Properties predicted by machine learning for materials that may not exist.

HfSiO4–crystalline Hf3AlN4 interface; ML-r2SCAN (remark: a learned potential made the glass; this method failed a lab check); Φ_m,eff 4.59 eV
Al2O3–ZnSi interface, interfacial oxygen 4.5 nm⁻²; ML-r2SCAN (remark: a learned potential made the glass; this method failed a lab check); Φ_m,eff 4.23 eV
SiO2–Al3Mo interface; ML-r2SCAN (remark: a learned potential made the glass; this method failed a lab check); Φ_m,eff 4.00 eV
ZrO2–largely disordered LuTi interface, interfacial oxygen 2 nm⁻²; ML-r2SCAN (remark: a learned potential made the glass; this method failed a lab check); Φ_m,eff 3.44 eV
ZrO2–crystalline IrW interface; ML-r2SCAN (remark: a learned potential made the glass; this method failed a lab check); Φ_m,eff 4.37 eV
crystalline RuTc on amorphous HfO2; ML-r2SCAN (remark: a learned potential made the glass; this method failed a lab check); Φ_m,eff 4.36 eV
ReAl on amorphous Al2O3; ML-r2SCAN (remark: a learned potential made the glass; this method failed a lab check); Φ_m,eff 3.82 eV
Al2O3–crystalline Mo3Ta interface, interfacial oxygen 2 nm⁻²; ML-r2SCAN (remark: a learned potential made the glass; this method failed a lab check); Φ_m,eff 4.23 eV
crystalline HfZrN2 on amorphous ZrO2; ML-r2SCAN (remark: a learned potential made the glass; this method failed a lab check); Φ_m,eff 3.63 eV
Al2O3–crystalline V3NbC4 interface; ML-r2SCAN (remark: a learned potential made the glass; this method failed a lab check); Φ_m,eff 4.27 eV
RhC on amorphous ZrO2; ML-r2SCAN (remark: a learned potential made the glass; this method failed a lab check); Φ_m,eff 4.31 eV
SiO2–Mg3Nb interface; ML-r2SCAN (remark: a learned potential made the glass; this method failed a lab check); Φ_m,eff 3.36 eV
TlV on amorphous ZrO2; ML-r2SCAN (remark: a learned potential made the glass; this method failed a lab check); Φ_m,eff 4.01 eV
ZrO2–Sr3Ni interface, interfacial oxygen 4.5 nm⁻²; ML-r2SCAN (remark: a learned potential made the glass; this method failed a lab check); Φ_m,eff 3.49 eV
ZrO2–largely disordered PtY interface, interfacial oxygen 7 nm⁻²; ML-r2SCAN (remark: a learned potential made the glass; this method failed a lab check); Φ_m,eff 3.74 eV
ZrO2–Bi3Zr interface, interfacial oxygen 4.5 nm⁻²; ML-r2SCAN (remark: a learned potential made the glass; this method failed a lab check); Φ_m,eff 4.13 eV
SnSi on amorphous HfSiO4 with 2 O/nm² between them; ML-r2SCAN (remark: a learned potential made the glass; this method failed a lab check); Φ_m,eff 4.40 eV
SiO2–TiIn interface; ML-r2SCAN (remark: a learned potential made the glass; this method failed a lab check); Φ_m,eff 4.13 eV
largely disordered Al3Cu on amorphous ZrO2; ML-r2SCAN (remark: a learned potential made the glass; this method failed a lab check); Φ_m,eff 3.59 eV
SiO2–crystalline Ti3WN4 interface; ML-r2SCAN (remark: a learned potential made the glass; this method failed a lab check); Φ_m,eff 3.50 eV
Pd3Ba on amorphous HfO2; ML-r2SCAN (remark: a learned potential made the glass; this method failed a lab check); Φ_m,eff 3.84 eV
Fe3Cd on amorphous HfO2; ML-r2SCAN (remark: a learned potential made the glass; this method failed a lab check); Φ_m,eff 3.87 eV
HfO2–AuLu interface; ML-r2SCAN (remark: a learned potential made the glass; this method failed a lab check); Φ_m,eff 3.38 eV
HfSiO4–largely disordered MoTl interface; ML-r2SCAN (remark: a learned potential made the glass; this method failed a lab check); Φ_m,eff 4.14 eV
AuOs on amorphous ZrO2; ML-r2SCAN (remark: a learned potential made the glass; this method failed a lab check); Φ_m,eff 4.62 eV
Zr3Ru on amorphous Al2O3; ML-r2SCAN (remark: a learned potential made the glass; this method failed a lab check); Φ_m,eff 3.66 eV
HfO2–crystalline Ti3Cu interface, interfacial oxygen 4.5 nm⁻²; ML-r2SCAN (remark: a learned potential made the glass; this method failed a lab check); Φ_m,eff 3.70 eV
InC on amorphous HfO2 with 4.5 O/nm² between them; ML-r2SCAN (remark: a learned potential made the glass; this method failed a lab check); Φ_m,eff 4.38 eV
Pt3Tc on amorphous HfO2; ML-r2SCAN (remark: a learned potential made the glass; this method failed a lab check); Φ_m,eff 4.83 eV
crystalline RuZn on amorphous HfO2 with 7 O/nm² between them; ML-r2SCAN (remark: a learned potential made the glass; this method failed a lab check); Φ_m,eff 5.21 eV
ZrO2–TcW interface; ML-r2SCAN (remark: a learned potential made the glass; this method failed a lab check); Φ_m,eff 4.13 eV
HfO2–N interface; ML-r2SCAN (remark: a learned potential made the glass; this method failed a lab check); Φ_m,eff 4.08 eV